Surrogate-model predictions (not calculations):

With ML-r2SCAN+rVV10 with HSE06 band edges, we obtain for Pm-3m NdCd(100) on Cm InGa3N4(010) [wurtzite (11-20)] (remark: this method failed a lab check; 4f levels left out) an electron Schottky barrier of 0.41 eV.

With ML-DFT-HSE06, we obtain for a barium interstitial in Ba₅P₈ (space group C2/m) (remark: further charges may be stable) a trap level E_t − E_v (0/+1) of 1.52 eV.

With ML-DFT-r2SCAN, we obtain for BeZnCdSe₃ (space group P1̄) (at 300 K) a phonon thermal conductivity of the isotopically pure crystal of 6.1 W/(m K).

Calculations on SnAsSeS glass (atomic ratio Sn:As:Se:S = 9:18:60:13) with ML-DFT-r2SCAN (remark: a learned potential made the glass) yield a static k value of 10.5.